Machine-learning estimates, not calculations

We ran ML-predicted r²SCAN+rVV10 on Ta$_5$Si$_3$(110) (I4/mcm) on a TiAl(101) (P4/mmm) substrate and found that its work of separation is 3.86 J/m².
We ran ML-predicted r²SCAN+rVV10 on YPtSb(110) (F$\bar{4}$3m) on a GdGaO$_3$(001) (Pnma) substrate and found that its work of separation is 1.48 J/m².
We ran ML-predicted r²SCAN+rVV10 on the V(110)/KMgF$_3$(110) (cubic perovskite structure) interface (remark: this method failed a lab check: a work of adhesion's change between two substrates) and found that its work of separation is 0.8 J/m².
We ran ML-predicted r²SCAN+rVV10 on Pm-3m LuPd(100) on I4/mmm TiGa3(001) and found that its work of separation is 2.95 J/m².
When Ti$_3$AlN(111) (Pm$\bar{3}$m) on a ZrH$_2$(101) (I4/mmm) substrate is calculated with ML-predicted r²SCAN+rVV10, the work of separation is 3.1 J/m².
When Nb$_2$Se(100) (C2/m) on an Al$_2$O$_3$(11$\bar{2}$3) (R$\bar{3}$c) substrate is calculated with ML-predicted r²SCAN+rVV10 (remark: this method failed a lab check: work of separation), the work of separation is 1.38 J/m².
We ran ML-predicted r²SCAN+rVV10 on Pm-3n Nb3Te(111) on P63/mmc V2AlC(0001) and found that its work of separation is 4.18 J/m².
When P63/mmc Ho(10-11) on P21/m Y2S3(10-1) is calculated with ML-predicted r²SCAN+rVV10 (remark: this method failed a lab check: work of separation), the work of separation is 1.76 J/m².
We ran ML-predicted r²SCAN+rVV10 on Cu(100) (Fm$\bar{3}$m) on a ZrGe(110) (Pnma) substrate and found that its work of separation is 2.48 J/m².
When IrGe(011) (Pnma) on a Zn(0001) (P6$_3$/mmc) substrate is calculated with ML-predicted r²SCAN+rVV10, the work of separation is 1.92 J/m².
We ran ML-predicted r²SCAN+rVV10 on Immm Ti3B4(001) on Fm-3m Ir2P(110) and found that its work of separation is 4.5 J/m².
When Pt(111) (Fm$\bar{3}$m) on a ScPt(111) (Pm$\bar{3}$m) substrate is calculated with ML-predicted r²SCAN+rVV10, the work of separation is 4.02 J/m².
When Ba(110) on Sc-ended ScB2(11−21) (aluminium diboride structure) is calculated with ML-predicted r²SCAN+rVV10 (remark: this method has passed no lab check, and failed one on pairs that react), the work of separation is 1.15 J/m².
We ran ML-predicted r²SCAN+rVV10 on ZrPtGe(001) (Pnma) on a BiSe$_2$(10$\bar{1}$) (C2/m) substrate (remark: this method failed a lab check: work of separation) and found that its work of separation is 2.18 J/m².
When Ta(110) (Im$\bar{3}$m) on a MnPd(110) (P4/mmm) substrate is calculated with ML-predicted r²SCAN+rVV10, the work of separation is 4.32 J/m².
When the Ag(111)/Si-terminated Mo$_3$Si(110) (A15 structure) interface is calculated with ML-predicted r²SCAN+rVV10 (remark: this method has passed no lab check, and failed one on pairs that react), the work of separation is 2.3 J/m².
When Fd-3m Bi2Ru2O7(111) on Im-3m K(111) is calculated with ML-predicted r²SCAN+rVV10, the work of separation is 1.72 J/m².
When CrO$_2$(110) (P4$_2$/mnm) on a BaZrO$_3$(100) (Pm$\bar{3}$m) substrate is calculated with ML-predicted r²SCAN+rVV10 (remark: this method failed a lab check: work of separation), the work of separation is 1.12 J/m².
When I4/mmm Mn2Au(103) on I41md NbAs(101) is calculated with ML-predicted r²SCAN+rVV10, the work of separation is 2.8 J/m².
When Fm-3m ScB12(110) on P63/mmc Tl(0001) is calculated with ML-predicted r²SCAN+rVV10, the work of separation is 1.55 J/m².
When F-43m VFeSb(110) on Pm-3m SrZrO3(110) is calculated with ML-predicted r²SCAN+rVV10, the work of separation is 2.14 J/m².
When Fm-3m Rh(100) on Pm-3m Ti3AlN(110) is calculated with ML-predicted r²SCAN+rVV10, the work of separation is 5.96 J/m².
When Mo(100) (Im$\bar{3}$m) on a NaF(100) (Fm$\bar{3}$m) substrate is calculated with ML-predicted r²SCAN+rVV10 (remark: this method failed a lab check: work of separation), the work of separation is 1.39 J/m².
When PrH$_2$(111) (Fm$\bar{3}$m) on a Gd$_2$BiO$_2$(101) (I4/mmm) substrate is calculated with ML-predicted r²SCAN+rVV10, the work of separation is 1.43 J/m².
When the Sr(001)/TiSi(210) (FeB structure) interface is calculated with ML-predicted r²SCAN+rVV10 (remark: this method has passed no lab check, and failed one on pairs that react), the work of separation is 1.53 J/m².
We ran ML-predicted r²SCAN+rVV10 on YPt$_3$(111) (Pm$\bar{3}$m) on a Re(0001) (P6$_3$/mmc) substrate and found that its work of separation is 3.93 J/m².
We ran ML-predicted r²SCAN+rVV10 on HfO$_2$(111) (Fm$\bar{3}$m) on a CsBr(110) (Pm$\bar{3}$m) substrate and found that its work of separation is 0.39 J/m².
When the TiN(001)/N-terminated Ti$_3$AlN(001) (antiperovskite structure) interface is calculated with ML-predicted r²SCAN+rVV10 (remark: this method has passed no lab check, and failed one on pairs that react), the work of separation is 2.65 J/m².
When F-43m NbRuSb(100) on Pnnm RuAs2(101) is calculated with ML-predicted r²SCAN+rVV10, the work of separation is 2.8 J/m².
When HfB$_2$(0001) (P6/mmm) on a TiSi$_2$(001) (Fddd) substrate is calculated with ML-predicted r²SCAN+rVV10, the work of separation is 4.62 J/m².
We ran ML-predicted r²SCAN+rVV10 on V(110) (Im$\bar{3}$m) on a KO(010) (Cmce) substrate (remark: this method failed a lab check: work of separation) and found that its work of separation is 0.51 J/m².
We ran ML-predicted r²SCAN+rVV10 on Fe$_2$B(001) (I4/mcm) on a SnNb$_2$O$_6$(11$\bar{1}$) (C2/c) substrate (remark: this method failed a lab check: work of separation) and found that its work of separation is 1.3 J/m².